{"compound": "NdGa6", "space_group": "P4/nbm, #125", "system": "(001) surface", "method": "ML-r2SCAN meta-GGA", "work function φ [eV]": 4.09}
{"compound": "fcc platinum", "system": "isolated Rh solute atom", "method": "ML-r2SCAN meta-GGA", "heat of solution with respect to the pure elemental solute [eV]": -0.20}
{"compound": "TaB on top of 6H-SiC(000-1)", "method": "ML-r2SCAN meta-GGA", "interface energy E_int [J/m2]": 3.01}
{"compound": "HfBeGa2", "space_group": "P4/mmm, #123", "system": "(211) surface", "method": "ML-r2SCAN meta-GGA", "work function φ [eV]": 4.16}
{"compound": "amorphous Al30C19N46Y5 at 2.530 g/cm³", "method": "ML-r2SCAN+rVV10", "remark": "a learned potential made the glass", "elastic modulus (E) [GPa]": 219}
{"compound": "Ti0.69Si0.19Ge0.12Ox glass", "method": "ML-r2SCAN with HSE06's shift", "remark": "a learned potential made the glass; this method failed a lab check", "estimated optical gap E_opt from Tauc extrapolation [eV]": 4.24}
{"compound": "CsKZnHgTe3", "space_group": "Pm, #6", "method": "ML-DD-RSH-CAM with spin-orbit coupling", "estimated band gap E_g [eV]": 1.86}
{"compound": "monolayer PtSe2 on Al(100)", "method": "ML-r2SCAN+rVV10 with HSE06 band edges", "remark": "this method failed a lab check", "n-type Schottky barrier height [eV]": 0.94}